Machine-learning estimates, not calculations

According to surrogate HSE, the sodium-germanium pair (Na_Mg–Ge_Mg) in rock-salt MgO has a binding energy for (Ge_Mg–Na_Mg) (q = -2) from Ge_Mg (q = -1) + Na_Mg (q = -1) (energy cost of separating the pair) of -0.28 eV.
According to ML-predicted HSE, Fe on Ga's site next to Ga on As's site in zinc-blende GaAs (F-43m) has a binding energy for (Fe_Ga–Ga_As) (q = 0) from Fe_Ga (q = 0) + Ga_As (q = 0) (energy cost of separating the pair) of 0.89 eV.
According to ML-estimated HSE, B on Ge's site next to Sb on Ge's site in zinc-blende SiGe (F-43m) (an ordered alloy) has a binding energy for EF at midgap (energy cost of separating the pair) of 0.32 eV.
According to ML-estimated HSE, the fluorine-copper pair (F_O–Cu_Sc) in C-type Sc2O3 has a binding energy for EF at the CBM (energy cost of separating the pair) of 0.58 eV.
According to surrogate HSE, the magnesium-barium pair (Mg_In–Ba_Ga) in CuAu-I ordered InGaAs2 (ordered alloy structure) has a binding energy for EF at the CBM (energy cost of separating the pair) of -0.17 eV.
At the estimated HSE level, the gallium-beryllium pair (Ga_Ge–Be_Ge) in quartz-type GeO2 shows a binding energy for (Be_Ge–Ga_Ge) (q = 0) from Be_Ge (q = 0) + Ga_Ge (q = 0) (energy cost of separating the pair) of 1.26 eV.
At the ML-estimated HSE level, the oxygen-phosphorus pair (O_i–P_O) in alpha-quartz SiO2 shows a binding energy for (P_O–O_i) (q = +2) from P_O (q = +1) + O_i (q = +1) (energy cost of separating the pair) of 4.76 eV.
According to estimated HSE, Fe on W's site next to a vacancy of Se in 2H-WSe2 (P63/mmc) has a binding energy for (Fe_W–V_Se) (q = -2) from Fe_W (q = -2) + V_Se (q = 0) (energy cost of separating the pair) of 0.42 eV.
According to ML-predicted HSE, the sodium-hydrogen pair (Na_i–H_i) in theta-Al2O3 (C2/m, No. 12) has a binding energy for (H_i–Na_i) (q = 0) from H_i (q = -1) + Na_i (q = +1) (energy cost of separating the pair) of 0.93 eV.
At the ML-estimated HSE level, the palladium-carbon pair (Pd_Si–C_Si) in c-Si shows a binding energy for (C_Si–Pd_Si) (q = -1) from C_Si (q = 0) + Pd_Si (q = -1) (energy cost of separating the pair) of 0.52 eV.
At the ML-HSE level, the nitrogen-nitrogen pair (N_O–N_O) in monoclinic HfO2 (P21/c, No. 14) shows a binding energy for (N_O–N_O) (q = +2) from N_O (q = 0) + N_O (q = +2) (energy cost of separating the pair) of 3.17 eV.
At the ML-predicted HSE level, Nb on Mo's site next to interstitial Ni in 2H-MoS2 (P63/mmc) shows a binding energy for (Nb_Mo–Ni_i) (q = -1) from Nb_Mo (q = -1) + Ni_i (q = 0) (energy cost of separating the pair) of 0.1 eV.